crystal & case & method & remark & donor level (0/+1) above Ev [eV] \\
\hline
chalcopyrite AgGaTe2 & Ag self-interstitial (Ag_i) & ML-r²SCAN+rVV10 with HSE06 band edges & further charges may be stable & 1.23 \\